## Cd<sub>7</sub>CoCr<sub>22</sub>S<sub>40</sub> in Cm, monoclinic, As-on-Cr substitution
ML-DD-RSH-CAM results
remark: further charges may be stable
transition level above valence band (0/-1): 1.87 eV

## Nb2Cd3InMo3Rh9 in P4/nmm, (112) surface
ML-r²SCAN results
surface energy: 1.94 J/m²

## In0.4375Ga0.5625As0.3125P0.6875/AlAs0.6875P0.3125 on GaAs(001)
ML-HSE06+SOC results
remark: this method failed a lab check
electron barrier from the first layer into the second: -0.05 eV

## a-(SiO<sub>2</sub>)<sub>0.76</sub>(HfO<sub>2</sub>)<sub>0.24</sub>
ML-r2SCAN with HSE06's shift results
remark: a learned potential made the glass; this method failed a lab check
predicted Tauc gap: 6.36 eV

## Nb<sub>2</sub>Cr<sub>4</sub>Al<sub>3</sub>C<sub>3</sub> in C2/c, monoclinic
ML-r²SCAN results
predicted band gap: 0.00 eV

## Hf3ZrO8 in P1, Zr on Hf's site
ML-HSE results
remark: further charges may be stable
transition level above valence band (0/-1): 5.48 eV

## Ru (0001) grown on Pt<sub>2</sub>Si<sub>3</sub> (0001)
ML-r2SCAN+rVV10 results
remark: this method failed a lab check
work of separation: 3.89 J/m²

## VNbLa2Ge3(130) slab in Cmcm
ML-r²SCAN results
surface energy: 1.24 J/m²